Approximate values: calculated results with some random noise added.

The approximate r2SCAN meta-GGA result for the segregation energy from bulk In$_{0.5}$Al$_{0.5}$As of Mn in place of Al or In at the interface of In0.5Al0.5As on InP(001) (1.43×10¹⁴ per cm²) is -0.06 eV.
The segregation energy from bulk Al$_{0.25}$Ga$_{0.75}$N that approximate r2SCAN meta-GGA assigns to Fe in place of Al or Ga at the interface of Al0.25Ga0.75N on GaN(0001) (2.85×10¹⁴ per cm²) is 0.00 eV.
The predicted segregation energy from bulk In$_{0.25}$Ga$_{0.75}$As for antimony occupying the arsenic site at the boundary between the In$_{0.25}$Ga$_{0.75}$As layer and the underlying GaAs(001) (1.56 x 10^14 cm^-2), using approximate HSE06 hybrid DFT, is about 0.0 eV.
The segregation energy from bulk Si$_{0.5}$Ge$_{0.5}$ obtained with approximate HSE06 hybrid DFT for Sb replacing Ge or Si at the interface between Si$_{0.5}$Ge$_{0.5}$ and the Si(110) substrate (1.19 x 10^14 cm^-2) (remark: the alloy is an ordered stand-in) is 0.0 eV.
Approximate HSE06 hybrid DFT puts the E$_{seg}$ (from bulk Si) for Te replacing Ge or Si at the interface between Si$_{0.75}$Ge$_{0.25}$ and the Si(110) substrate (1.19 x 10^14 cm^-2) (remark: the alloy is an ordered stand-in) at about 0.0 eV.
The short answer is that the approximate HSE06 hybrid DFT segregation energy from bulk Al$_{0.5}$Ga$_{0.5}$As for Si in place of Al or Ga at the interface of Al0.5Ga0.5As on GaAs(001) (1.56×10¹⁴ per cm²) is 0.0 eV.
For Al_Ge or Al_Si at the Si$_{0.5}$Ge$_{0.5}$/Ge(001) heterointerface (1.55 x 10^14 cm^-2) (remark: the alloy is an ordered stand-in), we find the approximate HSE06 hybrid DFT E$_{seg}$ (from bulk Ge) to be 0.08 eV.
The segregation energy from bulk In$_{0.5}$Al$_{0.5}$As for Sb in place of As or P at the interface of In0.5Al0.5As on InP(001) (0.72×10¹⁴ per cm²), according to approximate r2SCAN meta-GGA, is about -0.11 eV.
For the E$_{seg}$ (from bulk Ge) of beryllium occupying Ge or Si lattice sites at the interface of germanium on (110)-oriented silicon (1.59 x 10^14 cm^-2), approximate r2SCAN meta-GGA yields 0.2 eV.
If approximate HSE06 hybrid DFT is used for Bi in place of Sb at the interface of InAs on GaSb(001) (1.33×10¹⁴ per cm²), the resulting segregation energy from bulk GaSb is -0.1 eV.
The approximate HSE06 hybrid DFT result for the segregation energy from bulk Si$_{0.5}$Ge$_{0.5}$ of Sn in place of Ge or Si at the interface of Si0.5Ge0.5 on Si(110) (1.19×10¹⁴ per cm²) (remark: the alloy is an ordered stand-in) is about -0.03 eV.
Note that the approximate r2SCAN meta-GGA segregation energy from bulk GaAs for phosphorus occupying the arsenic site at the boundary between the AlAs layer and the underlying GaAs(001) (0.78 x 10^14 cm^-2) is -0.1 eV.
Within approximate HSE06 hybrid DFT, the segregation energy from bulk AlN for the hydrogen interstitial at the interface between AlN and the GaN(0001) substrate (2.85 x 10^14 cm^-2) comes to about -0.03 eV.
For Si_Al or Si_In at the In$_{0.5}$Al$_{0.5}$As/InP(001) interface (1.43 x 10^14 cm^-2), the segregation energy from bulk InP at the approximate HSE06 hybrid DFT level of theory is -0.05 eV.
We consider Se_Ge or Se_Si at the Ge/Si$_{0.25}$Ge$_{0.75}$(001) heterointerface (1.59 x 10^14 cm^-2) (remark: the alloy is an ordered stand-in), for which the approximate r2SCAN meta-GGA E$_{seg}$ (from bulk Ge) is -0.1 eV.
Approximate r2SCAN meta-GGA puts the segregation energy from bulk Al$_{0.25}$Ga$_{0.75}$N for Mn_Al or Mn_Ga at the Al$_{0.25}$Ga$_{0.75}$N/GaN(0001) interface (2.85 x 10^14 cm^-2) at about -0.1 eV.
With exchange and correlation described by approximate HSE06 hybrid DFT, the segregation energy from bulk GaN for As in place of N at the interface of In0.25Ga0.75N on GaN(0001) (2.85×10¹⁴ per cm²) is about -0.5 eV.
